Estimated by a model fitted to DFT

- P63/mmc Nb2GaC(10-10) on P42/mnm MgH2(100): estimated r2SCAN+rVV10 (remark: this method failed a lab check: work of separation) work of separation 1.28 J/m²
- film of β-Co (110) on CuGaSe2 (110): estimated r2SCAN+rVV10 (remark: this method failed a lab check: work of separation) work of separation 1.92 J/m²
- film of α-W (100) on BaGeO3 (001): estimated r2SCAN+rVV10 (remark: this method failed a lab check: work of separation) work of separation 1.24 J/m²
- film of Pd (110) on GaAs (111)A: estimated r2SCAN+rVV10 (remark: this method failed a lab check: work of separation) work of separation 3.06 J/m²